ML estimates for real and hypothetical materials:

ML-r²SCAN run on Zr₆RhSb₂ in #189 finished: electrical resistivity at 300 K = 52 μΩ-cm
ML-r²SCAN run on HfSc₆TaRh₁₀(112) surface in #25 finished: surface energy = 1.92 J/m^2
ML-r2SCAN+rVV10 with HSE06 band edges run on ML SnS contacted by Ir(100) (remark: this method failed a lab check) finished: n-type SBH = 0.80 eV
ML-r2SCAN with HSE06 band edges run on Na₃NbO₄ in #217, interstitial niobium (Nbᵢ), in the growth that favours it most (remark: further charges may be stable) finished: midgap formation energy = 0.67 eV
ML-r²SCAN run on Sc₂Sn₃Bi in #141 finished: heat of formation = -0.44 eV per atom
ML-r2SCAN+U run on Cu₃Co₃SbSi₂O₁₄ in #150 finished: m_h = 8.6 m_0
an ML model of a dielectric-dependent hybrid + spin-orbit coupling run on β-Al0.5In0.5GaO3/β-In0.25Ga1.75O3 on β-Al0.75In0.5Ga0.75O3(010) (remark: this method failed a lab check) finished: VBM of β-Al₀.₅In₀.₅GaO₃ relative to β-In₀.₂₅Ga₁.₇₅O₃ = 0.21 eV
ML-r²SCAN run on Ta₂Ti₉Nb₄Cd₂ in #164 finished: heat of formation = 0.03 eV per atom
ML-HSE06 + spin-orbit coupling run on In0.125Al0.875N/In0.0625Al0.3125Ga0.625N on AlN(0001) (remark: this method failed a lab check) finished: VBM of In₀.₁₂₅Al₀.₈₇₅N relative to In₀.₀₆₂₅Al₀.₃₁₂₅Ga₀.₆₂₅N = -0.38 eV
ML-r2SCAN+U run on CoWBO₆ in #5 finished: CBM effective mass = 7.8 m_0
ML-r²SCAN run on HfGe on GaN(000-1) finished: interface energy E_int = 0.53 J/m^2
ML-r2SCAN+rVV10 run on Ba₆Sr₃Mn₃S₈O₄ in #2 (remark: without LO-TO splitting) finished: ω_max(Γ) = 484 1/cm